Estimates, from a fitted model

Columns: ML-estimated room-temperature thermal conductivity [W/(m K)]; ML-estimated temperature of fusion [K]; ML-estimated Young's modulus [GPa]; ML-estimated volume per atom V₀ [Å³]; ML-estimated indentation hardness [HV]
CoI3: 1.08, 564, 21, 33.9, 126
Ca0.31Sr0.69F2: 3.69, 1590, 90, 15.31, 167
ZrSe5: 2.14, 950, 32, 25.7, 173
BeCa2Se3: 2.68, 1606, 72, 23.2, 258
BiAgOCl2: 0.470, 804, 42, 20.8, 87
HgAsSe3: 0.67, 720, 36, 25.9, 94
NaP2: 2.01, 814, 38, 22.2, 244
TlNdS2 (R-3m): 1.26, 1543, 62, 27.3, 171
CuCo0.58Sn1.42S4: 1.01, 1057, 79, 19.63, 324
Zr0.89Ti0.11CoSb: 11.7, 1870, 200, 18.44, 809
CaH2S0.75O1.25: 6.4, 923, 42, 13.43, 204
MnBaSe2: 1.46, 1578, 50, 28.6, 165
FeCo2S4: 5.3, 1360, 130, 15.22, 466
ordered In0.75Al1.25O3: 8.9, 2178, 260, 10.36, 1371
Fe1.5Sb0.5O4: 10.7, 1596, 230, 10.51, 1031
Tl9BiSe6: 0.368, 800, 33, 29.4, 86
Cs3Rb15Li4Te11: 0.66, 965, 17, 42.1, 63
Ba0.2Sr0.8F2: 3.55, 1595, 80, 16.88, 160
Hg0.97Zn0.03Se: 1.10, 1005, 39, 28.0, 40.0
NaSrF3: 2.86, 1306, 73, 14.97, 108
C0.25N0.75: 7.8, 384, 19, 12.41, 210
SiPt2S4: 6.7, 1290, 73, 19.34, 441
Ba3SbBO3: 1.79, 1682, 60, 23.9, 394
B5O8: 11.2, 769, 130, 9.06, 1444
SmYZr2O7: 1.67, 2450, 220, 13.35, 1226
Tl2AgBiBr6: 0.214, 645, 21, 32.5, 52
Cs6YPSe7: 0.477, 1077, 21, 38.4, 106
KAg2Cl3: 0.395, 648, 20, 24.9, 19.2
LaAs7: 1.80, 1085, 69, 23.6, 359
Cd2S3: 1.86, 1065, 54, 22.4, 191
Co0.96Ta3Te0.2S5.8: 3.12, 1633, 140, 17.54, 672
AuCFO3: 2.48, 517, 27, 13.96, 263